| Compound | Space group | Functional | Result |
|---|---|---|---|
| cubic Ba4 Ga6 O12 S1 | I-43m | ML-r2SCAN+rVV10, quasi-harmonic to first order | mean linear thermal expansion at 300 K by r2SCAN 5.0 10⁻⁶/K |
| tetragonal Ba2 Cl2 Mg1 O2 | I4/mmm | ML-r²SCAN | mean linear thermal expansion at 300 K 17.8 ppm/K |
| K2ZrO3 | Cmc21 | ML-r2SCAN, quasi-harmonic to first order | mean linear thermal expansion at 300 K by r2SCAN 15.3 10⁻⁶/K |
| BaPd7Se15 | P-1 | ML-r2SCAN+rVV10 | mean linear thermal expansion at 300 K 10.2 ppm/K |
| orthorhombic In1 Nb1 Ni1 | Pnma | ML-r²SCAN | mean linear thermal expansion at 300 K 10.0 ppm/K |
| orthorhombic O2 Sn1 Sr1 | Pca21 | ML-r²SCAN | mean linear thermal expansion at 300 K 12.7 ppm/K |
| ThZr8Si3Ru4 | Ia-3 | ML-r²SCAN | mean linear thermal expansion at 300 K 7.8 ppm/K |
| tetragonal Mo1 O4 Zr1 | I41/amd | ML-r2SCAN+U | mean linear thermal expansion at 300 K 6.9 ppm/K |
| orthorhombic Al1 Ge1 Mg1 | Pnma | ML-r2SCAN, quasi-harmonic to first order | mean linear thermal expansion at 300 K by r2SCAN 18.7 10⁻⁶/K |
| cubic Al1 Mg2 Ti3 | P4132 | ML-r2SCAN, quasi-harmonic to first order | mean linear thermal expansion at 300 K by r2SCAN 10.7 10⁻⁶/K |
| monoclinic C4 Mo4 V1 | C2 | ML-r2SCAN, quasi-harmonic to first order | mean linear thermal expansion at 300 K by r2SCAN 5.5 10⁻⁶/K |
| tetragonal Ca1 La1 Zr1 | P4/nmm | ML-r2SCAN+rVV10, quasi-harmonic to first order | mean linear thermal expansion at 300 K by r2SCAN 11.9 10⁻⁶/K |
| tetragonal Ag3 Bi1 S4 | I-42m | ML-r²SCAN | mean linear thermal expansion at 300 K 7.1 ppm/K |
| ScNi2Si2 | P4/nmm | ML-r2SCAN, quasi-harmonic to first order | mean linear thermal expansion at 300 K by r2SCAN 10.2 10⁻⁶/K |
| monoclinic Ga1 Na1 P3 Si1 | Cm | ML-r²SCAN | mean linear thermal expansion at 300 K 11.1 ppm/K |
| trigonal Ag4 Ga2 Ni3 Sr1 Ti5 | P-3m1 | ML-r²SCAN | mean linear thermal expansion at 300 K 12.4 ppm/K |